Values estimated by a neural network for materials that may not exist.

* Cl1 H1 I1 Np1 in #160: ML-r²SCAN+rVV10 largest spin magnetic moment in an atom-centered sphere 3.39 Bohr magnetons
* Mg14RhVO16 in Pmmm: ML-r²SCAN+U largest spin magnetic moment in an atom-centered sphere 2.05 Bohr magnetons
* Co1 O6 Sc2 Zr1 in #146: ML-r²SCAN+U largest spin magnetic moment in an atom-centered sphere 2.62 Bohr magnetons
* Fe1 Ga1 Ir1 Ti1 in #216: ML-r²SCAN largest spin magnetic moment in an atom-centered sphere 0.74 Bohr magnetons
* Rh9 Ru7 Ta2 Ti6 in #71: ML-r²SCAN largest spin magnetic moment in an atom-centered sphere 0.40 Bohr magnetons
* Cr1 Ir1 S2 Se2 Sn1 in #44: ML-r²SCAN largest spin magnetic moment in an atom-centered sphere 2.76 Bohr magnetons
* NiZrSnO6 in P312: ML-r²SCAN+U largest spin magnetic moment in an atom-centered sphere 1.29 Bohr magnetons
* CoGa2Cl8 in C2/c: ML-r²SCAN+U+rVV10 largest spin magnetic moment in an atom-centered sphere 2.73 Bohr magnetons
* Cu1 In1 Pt1 Zr1 in #216: ML-r²SCAN largest spin magnetic moment in an atom-centered sphere 0.30 Bohr magnetons
* Mo5 Nb2 Ti1 in #139: ML-r²SCAN largest spin magnetic moment in an atom-centered sphere 0.45 Bohr magnetons
* Cs2 F19 Nb3 Rb2 V2 in #63: ML-r²SCAN largest spin magnetic moment in an atom-centered sphere 2.09 Bohr magnetons
* Ce1 Cu1 Sc6 Se12 Sr1 in #14: ML-r²SCAN+rVV10 largest spin magnetic moment in an atom-centered sphere 0.93 Bohr magnetons
* Al2 Os1 Pa1 in #11: ML-r²SCAN largest spin magnetic moment in an atom-centered sphere 0.45 Bohr magnetons
* Ce1 Cs1 Na4 in #125: ML-r²SCAN+rVV10 largest spin magnetic moment in an atom-centered sphere 1.05 Bohr magnetons
* Au2 Ga4 Ni3 Pd3 Rh2 in #65: ML-r²SCAN largest spin magnetic moment in an atom-centered sphere 0.62 Bohr magnetons
* Cu2O(PO4) in Cmmm: ML-r²SCAN largest spin magnetic moment in an atom-centered sphere 0.60 Bohr magnetons
* Ba3 Co2 O12 Te2 in #1: ML-r²SCAN+U largest spin magnetic moment in an atom-centered sphere 3.03 Bohr magnetons
* S3Mn2Ni7 in R-3m: ML-r²SCAN largest spin magnetic moment in an atom-centered sphere 3.94 Bohr magnetons
* CuZn2 in C2/m: ML-r²SCAN largest spin magnetic moment in an atom-centered sphere 0.39 Bohr magnetons
* Sb2CoSnO6 in C2/m: ML-r²SCAN+U largest spin magnetic moment in an atom-centered sphere 2.62 Bohr magnetons
* Ba4 Co1 Sb1 in #11: ML-r²SCAN largest spin magnetic moment in an atom-centered sphere 1.49 Bohr magnetons
* Co3 Zr2 in #64: ML-r²SCAN largest spin magnetic moment in an atom-centered sphere 1.48 Bohr magnetons
* As4 Cu3 Sr2 Ti1 in #115: ML-r²SCAN largest spin magnetic moment in an atom-centered sphere 0.77 Bohr magnetons
* C7H10CoN2O11 in #2: ML-r²SCAN+U largest spin magnetic moment in an atom-centered sphere 2.70 Bohr magnetons